Properties predicted by machine learning for real and hypothetical materials:

ML-DFT (r2SCAN) predicts that CaPd6Sn [P-6m2] has a bulk elastic modulus of 134 GPa.
ML-DFT (r2SCAN) gives orthorhombic Al₇CoHf₃Mo₃Sc [Pmma] a bulk elastic modulus of 140 GPa.
ML-DFT (r2SCAN) predicts that Ca5Pb3Ge8O24 [R3] has a bulk elastic modulus of 88 GPa.
ML-r2SCAN+U gives triclinic FeO₈Pd₃Sb₂ [P-1] a bulk elastic modulus of 131 GPa.
ML-DFT (r2SCAN) predicts that orthorhombic MoNb₁₂O₃₃Tl [Pmmm] has a bulk elastic modulus of 104 GPa.
ML-r2SCAN+rVV10 predicts that Fr2AgAsBr6 [Fm-3m] has a bulk elastic modulus of 30.8 GPa.
ML-r2SCAN+rVV10 gives tetragonal BiBr₂LaO₂ [P4mm] a bulk elastic modulus of 51.7 GPa.
ML-DFT (r2SCAN) predicts that hexagonal In₅Mg [P6/mmm] has a bulk elastic modulus of 40.5 GPa.
ML-r2SCAN+rVV10 predicts that monoclinic Al₃₁Bi₁₆FeSb₁₆ [C2] has a bulk elastic modulus of 53 GPa.
ML-DFT (r2SCAN) gives Zr2Co7B3 [P6/mmm] a bulk elastic modulus of 222 GPa.
ML-DFT (r2SCAN) predicts that tetragonal Ga₂Sc₅Sn [I4/mcm] has a bulk elastic modulus of 76 GPa.
ML-DFT (r2SCAN) predicts that hexagonal IrOs [P-6m2] has a bulk elastic modulus of 367 GPa.
ML-DFT (r2SCAN) predicts that monoclinic Cd₈Nb₅O₂₈Ru₃ [C2] has a bulk elastic modulus of 157 GPa.
ML-DFT (r2SCAN) predicts that Pb2GeO(SeO3)2ClF [P21] has a bulk elastic modulus of 42.4 GPa.
ML-DFT (r2SCAN) gives rhombohedral H₂Mo₂N₅Na₅ [R3] a bulk elastic modulus of 49.9 GPa.
ML-DFT (r2SCAN) predicts that monoclinic BaCe₈Cu₄S₂₀Sr₃ [P2₁] has a bulk elastic modulus of 60 GPa.
ML-DFT (r2SCAN) gives InF [Cmcm] a bulk elastic modulus of 20.3 GPa.
ML-DFT (r2SCAN) gives SrZr2AlGe9 [R3] a bulk elastic modulus of 79 GPa.
ML-DFT (r2SCAN) predicts that tetragonal Hf₂₁N₂₃ [P4/mmm] has a bulk elastic modulus of 265 GPa.
ML-r2SCAN+rVV10 gives tetragonal CIrSr₂ [I4/m] a bulk elastic modulus of 52 GPa.
ML-r2SCAN+rVV10 predicts that tetragonal IrMo₉Si₆ [I-42m] has a bulk elastic modulus of 259 GPa.
ML-r2SCAN+U gives MgMnAs2O6 [C2/c] a bulk elastic modulus of 80 GPa.
ML-DFT (r2SCAN) gives Sc4AuPt3 [P4/mmm] a bulk elastic modulus of 141 GPa.
ML-r2SCAN+rVV10 predicts that monoclinic La₃SiTe₂ [C2/c] has a bulk elastic modulus of 58 GPa.
ML-DFT (r2SCAN) gives rhombohedral AsGaTe₂ [R-3m] a bulk elastic modulus of 48.7 GPa.
ML-r2SCAN+rVV10 gives trigonal Ba₄HfO₁₂Pt₂Ti [P-3m1] a bulk elastic modulus of 158 GPa.
ML-DFT (r2SCAN) predicts that triclinic Ge₂IrLa₅Sc₂Sn₂ [P1] has a bulk elastic modulus of 61 GPa.
ML-DFT (PBEsol) gives tetragonal HfY₃ [P4₂/mnm] a bulk elastic modulus of 50.4 GPa.
ML-DFT (r2SCAN) predicts that MnNi2Zn4 [P4/mmm] has a bulk elastic modulus of 123 GPa.
ML-DFT (r2SCAN) predicts that monoclinic Br₂C₄N₄Na₂S [P2₁/c] has a bulk elastic modulus of 13.2 GPa.
ML-DFT (r2SCAN) gives tetragonal In₁₁La₃Pd [P4/mmm] a bulk elastic modulus of 59 GPa.
ML-r2SCAN+rVV10 gives WSe3O12 [P-1] a bulk elastic modulus of 30.2 GPa.